ML-r²SCAN+rVV10 predicts that the (110) surface of tetragonal potassium tetrachloropalladate (K2PdCl4) [#123] (from the bulk band edges) has an ionization potential of 4.87 eV.

ML-r²SCAN+U predicts that the (201) surface of tetragonal NiGe2O6 [#136] (from the bulk band edges) has an ionization potential of 7.72 eV.

ML-HSE06 gives the (130) surface of monoclinic KVAs2S7 [#5] (from the bulk band edges) an ionization potential of 6.39 eV.

ML-r2SCAN gives the (021) surface of orthorhombic Ga5P3Se3 [#25] (from the bulk band edges) an ionization potential of 5.42 eV.

ML-HSE06 gives the (11-20) surface of CuGaAl2O5 [P3m1] (from the bulk band edges) an ionization potential of 5.45 eV.

ML-r2SCAN gives the (10-11) surface of trigonal Ba3Lu2MoO9 [#164] (from the bulk band edges) an ionization potential of 4.67 eV.

ML-r2SCAN predicts that the (001) surface of monoclinic La3AlCrS7 [#4] (from the bulk band edges) has an ionization potential of 4.55 eV.

ML-r2SCAN gives the (10-11) surface of rhombohedral Pa2O2SeS2 [#166] (from the bulk band edges) an ionization potential of 6.06 eV.

ML-HSE06 gives the (10-17) surface of rhombohedral TaN2H [#160] (from the bulk band edges) an ionization potential of 5.95 eV.

ML-r2SCAN gives the (110) surface of monoclinic Sr2TaN3 [#15] (from the bulk band edges) an ionization potential of 3.02 eV.

ML-HSE06 predicts that the (111) surface of monoclinic Ca3USc2P6 [#12] (from the bulk band edges) has an ionization potential of 4.54 eV.

ML-r²SCAN+U gives the (101) surface of monoclinic BaTaNbV3O12 [#11] (from the bulk band edges) an ionization potential of 5.66 eV.